ML estimates for possibly hypothetical materials (not calculations).

Calculations on Ir on Ga's site in Ga3IrO6 (space group R-3) (in the growth that favours it most) with ML-r2SCAN with HSE06 band edges (remark: further charges may be stable) yield a formation energy at the VBM for charge state +1 of 0.3 eV.
With ML-r2SCAN+rVV10 shifted to the HSE06 gap, we obtain for tetragonal VCaLiO₄ (space group P4̄2₁m, no. 113) an index of refraction at 589 nm of 1.9.